Estimated by a model fitted to DFT

Compound  Method  Work of separation (WoS) [J/m2]
rhombohedral Sb2Te3(0001) covered by orthorhombic Cu2CdSiS4(010)  estimated r2SCAN+rVV10  0.29
tetragonal In(101) covered by cubic Ir(100)  estimated r2SCAN+rVV10  3.92
rhombohedral CaCN2(01-12) covered by monoclinic Y2Si2O7(010)  estimated r2SCAN+rVV10  1.05
cubic Y2C3(100) covered by cubic NdSe(100)  estimated r2SCAN+rVV10  1.34
orthorhombic CaSnO3(001) covered by tetragonal CuAlSe2(110)  estimated r2SCAN+rVV10  1.59
orthorhombic CrB(021) covered by cubic InTe(111)  estimated r2SCAN+rVV10  2.47
cubic ScRh3(100) covered by tetragonal Hf5Te4(110)  estimated r2SCAN+rVV10  2.83
orthorhombic ScAlN2(100) [wurtzite (11-20)] covered by hexagonal LiNbO2(0001)  estimated r2SCAN+rVV10  1.61